ML-r2SCAN gives the (20-21) face of Mg3SrNa3 (P-6m2) a γ_surf of 0.4 J m-2.
ML-HSE06+SOC gives the Ga0.375Al0.625P/AlAs heterojunction on In0.0625Al0.9375P(110) (remark: this method failed a lab check) a conduction band discontinuity ΔEc (positive if higher in AlAs) of -0.2 eV.
ML-r2SCAN with HSE06's shift gives non-crystalline Ta-Y-O-N (cation ratio Ta:Y = 69:31, N/(N+O) = 0.66) (remark: a learned potential made the glass; this method failed a lab check) a predicted Eg (Tauc) of 3.1 eV.
ML-HSE06 predicts that non-crystalline Ge–As–Sb–Se (14 at.% Ge, 8 at.% As, 18 at.% Sb and 60 at.% Se) (remark: a learned potential made the glass) has a predicted energy gap excluding band tails of 2.2 eV.
ML-r2SCAN gives the (10-10) face of AlErO3 (P6_3cm) a γ_surf of 1.3 J m-2.
ML-r2SCAN predicts that non-crystalline Ni–Co–B (31 at.% Ni, 22 at.% Co and 47 at.% B) (remark: a learned potential made the glass) has a mass per unit volume of 7.3 g/cm^3.
ML-r2SCAN gives the Al(Sn) alloy at 500 K a free energy of grain boundary segregation of -0.7 eV.
ML-r2SCAN gives the (110) face of Ti3Si (Fm-3m) a γ_surf of 1.8 J m-2.
an ML model of the study of adsorption in HSE06+D4 (starting from r2SCAN's structures) gives the (101) face of Mg2ZnGaSiAu (I4mm) an adsorption energy ΔE_H calculated with HSE06+D4 of -0.3 eV.
ML-r2SCAN+rVV10 predicts that Al3Sc(111) on VB(101) (CrB structure) (remark: this method failed a lab check) has a work of interfacial separation per unit area of 3.4 J m-2.
ML-r2SCAN+rVV10 gives TiN(001)/NiGe(111) (remark: this method failed a lab check) a work of interfacial separation per unit area of 1.6 J m-2.
ML-r2SCAN+rVV10 predicts that the (001) surface of KMgSb (P4/nmm) has a γ_surf of 0.2 J m-2.